Surrogate-model predictions

| Compound | Space group | Case | Theory | Remark | Result |
|---|---|---|---|---|---|
| ferroelectric orthorhombic HfO2 | - | defect pair of a Zr-for-Hf substitution and the Fe interstitial | ML-estimated HSE06 | shallow levels aren't counted | (+1/0) thermodynamic transition level above the valence band edge 3.6 eV |
| alpha-Al2O3 | R-3c | Hf on Al's site next to Sn on Al's site | ML-predicted HSE06 | shallow levels aren't counted | (-1/-2) thermodynamic transition level above the valence band edge 7.46 eV |
| h-BN | P63/mmc | P on B's site next to interstitial Ni | ML-estimated HSE06 | shallow levels aren't counted | acceptor ionization energy (0/-1) 4.69 eV |
| rock-salt MgO | - | defect pair of the Cu interstitial and the K interstitial | ML-HSE06 | shallow levels aren't counted | (+2/0) thermodynamic transition level above the valence band edge 5.32 eV |
| monoclinic Ga2O3 | - | defect pair of a Cu-for-Ga substitution and a Si-for-Ga substitution | ML-predicted HSE06 | shallow levels aren't counted | (+1/0) thermodynamic transition level above the valence band edge 1.39 eV |
| 4H-SiC | P63mc | Al on Si's site next to Pt on Si's site | estimated HSE06 | shallow levels aren't counted | (-2/-3) thermodynamic transition level above the valence band edge 2.93 eV |
| HfZrO4 | Pc, monoclinic | defect pair of a Se-for-O substitution and a W-for-Hf substitution, compositionally ordered alloy | ML-predicted HSE06 | shallow levels aren't counted | (+2/+1) thermodynamic transition level above the valence band edge 3.15 eV |
| tetragonal GeO2 | - | defect pair of an As-for-Ge substitution and a P-for-O substitution | estimated HSE06 | shallow levels aren't counted | (+1/0) thermodynamic transition level above the valence band edge 1.64 eV |